| crystal | symmetry | system | theory | remark | result |
|---|---|---|---|---|---|
| tantalum pentoxide | No. 15 | - | ML-DFT (r2SCAN) | - | isotopically pure average lattice thermal conductivity at 300 K (r2SCAN, BTE) 8.9 W/(m·K) |
| Cr<sub>2</sub>InTcSn<sub>2</sub>F<sub>21</sub> | No. 5 | - | ML-r2SCAN+U | - | m<sub>e</sub>* 9.1 m₀ |
| ordered Ge<sub>0.5</sub>Si<sub>0.5</sub>O<sub>2</sub> | No. 152 | O-site H (H<sub>O</sub>) | ML-hybrid DFT (HSE06) | further charges may be stable | donor level (0/1+) above E<sub>v</sub> 4.35 eV |
| HfZr3Ge4Os4 | Cmme | (010) surface | an ML model of the study of adsorption in HSE06 (starting from r2SCAN's structures) | - | E<sub>ads</sub>(H) from HSE06 -0.67 eV |